amorphous Ga63Co37 oxide
functional: ML-DFT (r2SCAN)
remark: a learned potential made the glass
εs: 11.9

antimony-phosphorus-selenium glass (26 at.% Sb, 5 at.% P and 69 at.% Se)
functional: ML-DFT (r2SCAN)
remark: a learned potential made the glass
εs: 21.5

amorphous Si96W4 oxynitride with 40% N
functional: ML-DFT (r2SCAN)
remark: a learned potential made the glass
εs: 5.95

amorphous Si40C60 at 2.680 g/cm³
functional: ML-DFT (r2SCAN)
remark: a learned potential made the glass
εs: 12.9